Ca3Co/a-HfSiO4 interface
functional: ML-DFT-r2SCAN
remark: a learned potential made the glass; this method failed a lab check
effective workfunction Φ_eff: 3.66 eV

Mg4ZrS5 (21-30) (space group P63/mmc)
functional: ML-r²SCAN+rVV10
E_surf: 1.19 J m-2